crystal & functional & remark & tensile modulus [GPa] \\
\hline
amorphous Mg44Zn35Ga21 oxide & ML-r2SCAN+rVV10 & a learned potential made the glass & 106 \\
glassy B₂₈.₁Si₅.₇Hf₄.₂O₆₂ & ML-r2SCAN+rVV10 & a learned potential made the glass & 40.4 \\
glassy P₂₀Pb₁₁.₇Zr₂.₈O₆₂.₃N₃.₃ & ML-r2SCAN+rVV10 & a learned potential made the glass & 43.4 \\
amorphous W56Si37P7 oxide & ML-r2SCAN+rVV10 & a learned potential made the glass & 41.3 \\
glassy Al₂₉.₂Y₁₀.₈O₆₀ & ML-r2SCAN+rVV10 & a learned potential made the glass & 133 \\
amorphous Ga50In32Fe18 oxide & ML-r2SCAN+rVV10 & a learned potential made the glass & 110 \\
glassy Zn₁₄.₃W₉.₄Si₈.₄Sn₂.₈O₆₅ & ML-r2SCAN+rVV10 & a learned potential made the glass & 61 \\
glassy Zr₂₃.₇Al₆.₉Ba₅.₈O₆₃.₆ & ML-r2SCAN+rVV10 & a learned potential made the glass & 109 \\
amorphous Hf41Sr30Co20Ca9 oxide & ML-r2SCAN+rVV10 & a learned potential made the glass & 89 \\
glassy Ti₃₀.₂Al₃.₇O₆₆ & ML-r2SCAN+rVV10 & a learned potential made the glass & 128 \\
glassy SiC:H (44 at.% Si, 32 at.% C and 24 at.% H, density 2.476 g/cm³) & ML-r2SCAN+rVV10 & a learned potential made the glass & 185 \\
glassy zirconium-silicon-selenium (18 at.% Zr, 24 at.% Si and 58 at.% Se) & ML-r2SCAN+rVV10 & a learned potential made the glass & 25.7 \\
amorphous Nb61Cr31In8 oxide & ML-r2SCAN+rVV10 & a learned potential made the glass & 62 \\
amorphous Al79Si21 oxynitride with 31% N & ML-r2SCAN+rVV10 & a learned potential made the glass & 176 \\
amorphous Sb43Ge23In34 & ML-r2SCAN+rVV10 & a learned potential made the glass & 44.3 \\
amorphous Ga74Ca15B11 & ML-r2SCAN meta-GGA & a learned potential made the glass; the modulus is about 15% above a fully relaxed glass's & 66 \\
amorphous Zn60Ge33Si7 oxide & ML-r2SCAN+rVV10 & a learned potential made the glass & 81 \\
glassy W₁₅.₄Ba₈Hf₇.₄O₆₉.₁ & ML-r2SCAN+rVV10 & a learned potential made the glass & 44.3 \\
glassy Si₃₀.₉B₅.₉O₄₈N₁₅.₂ & ML-r2SCAN+rVV10 & a learned potential made the glass & 90 \\
amorphous Si76Al24 oxynitride with 46% N & ML-r2SCAN+rVV10 & a learned potential made the glass & 164 \\
glassy tantalum-hydrogen (54 at.% Ta and 46 at.% H, density 2.618 g/cm³) & ML-r2SCAN+rVV10 & a learned potential made the glass & 254 \\
glassy Nb₁₈La₁₄.₈O₆₇.₂ & ML-r2SCAN+rVV10 & a learned potential made the glass & 75 \\
amorphous Si42Zr26Ca17La15 oxide & ML-r2SCAN+rVV10 & a learned potential made the glass & 85 \\
glassy magnesium-boron-carbon-nitrogen (31 at.% Mg, 15 at.% B, 29 at.% C and 25 at.% N, density 2.934 g/cm³) & ML-r2SCAN+rVV10 & a learned potential made the glass & 270 \\